Approximate values: calculated results with some random noise added.

Density functional theory with approximate r2SCAN (VASP, relaxed) puts the segregation energy E_seg from the bulk for Sn for Si in plane 1 (site 1, with 3 Ti and 3 Si as neighbours) at a contact of amorphous Ti0.50Si0.50 on Si, sample 7 at -0.5 eV.
As for S for Si in plane 1 (site 1, with 4 Si as neighbours) at a contact of amorphous Ni0.50Si0.50 on Si, sample 3, the segregation energy E_seg from the bulk with approximate HSE06 + SOC comes out at -1.7 eV.
We consider P for Si in plane 3 (site 1, with 4 Si as neighbours) at a contact of amorphous Ti0.33Si0.67 on Si, sample 4, for which the approximate HSE06 + SOC segregation energy E_seg from the bulk is -0.73 eV.
Evaluating the segregation energy E_seg from the bulk for S_Ge on the film side of the a-Ti0.50(Si,Ge)0.50/Si0.5Ge0.5 contact (wide sample 3, site 3, neighbors: 4 Ti + 3 Si) with approximate HSE06 (VASP, unrelaxed) gives -1.60 eV.
Within approximate r2SCAN (VASP, relaxed), the segregation energy E_seg from the bulk for In substituting for Si in plane 3 (site 2, 4 Si neighbors) at the a-Ti0.50Si0.50/Si interface, sample 26 comes to -1.09 eV.
Estimated segregation energy E_seg from the bulk for In_i in the a-Ti0.50Si0.50 layer of a contact to Si (site 1, coordination 2 Ti + 8 Si, sample 1) (approximate HSE06 + SOC): -1.4 eV.
Property: segregation energy E_seg from the bulk; system: B for Ge in plane 3 (site 3, with 2 Ge and 2 Si as neighbours) at a contact of amorphous Ti0.50(Si,Ge)0.50 on Si0.5Ge0.5, sample 1; approximate r2SCAN (VASP, relaxed) value: about -0.49 eV.
The segregation energy E_seg from the bulk that approximate r2SCAN (VASP, unrelaxed, cells: 4, k points: 2) assigns to substitutional P on Si site 1 (1 Ti, 1 Ge and 2 Si neighbors) in plane 1 of the amorphous Ti0.50(Si,Ge)0.50/Si0.5Ge0.5 interface (sample 3) is about -0.96 eV.
For the segregation energy E_seg from the bulk of In for Si in plane 2 (site 2, with 4 Si as neighbours) at a contact of amorphous Ti0.50Si0.50 on Si, wide sample 4, approximate HSE06 + SOC yields -2.44 eV.
